For SrMnS0.75Se2.25: ML-estimated total thermal conductivity ≈ 0.0110 W/(cm K)

AuV, ML-estimated formation energy: 0.00 eV per atom (RT)

Under ambient conditions, FeLiF4 has an ML-estimated volume per atom V₀ of 10.84 Å³ per atom.

Properties of IrCo2B4
ML-estimated Young's modulus: 290 GPa

The ML-estimated atomic volume characteristic of P1 MnSeF4 is 15.50 Å³.

The ML-estimated highest phonon frequency of Cu3S at room temperature is 246 cm⁻¹.

Regarding PbLuNaCs3Br9, its ML-estimated enthalpy of formation ΔH_f is -1.81 eV/atom.

Short answer: ML-estimated forbidden gap of Cs3RbSn3Se8 is 1.97 electronvolts.

Property summary for LuPdGa (F-43m): ML-estimated Debye temperature, 199 K.

Just to confirm, the room-temperature ML-estimated Young modulus of Hf2N2S [Cmc2_1] is 321 GPa.

Datasheet — Sb2Te1.9S1.1
ML-estimated band gap ........ 0.09 eV

<!-- BiNbLu2Sr2O9 ML-estimated direct gap: 4.16 electronvolts -->

Table 1. Selected properties of PtCuO3. ML-estimated highest phonon frequency: 658 cm⁻¹

CoTa1.17P0.83S6 — ML-estimated band gap: 1.9 eV

ML-estimated lattice thermal conductivity κ_L of ZrAlCo is 23.7 W/(m K) at RT.

As a reference point, Sb4Os3 has an ML-estimated bulk modulus of 130 GPa.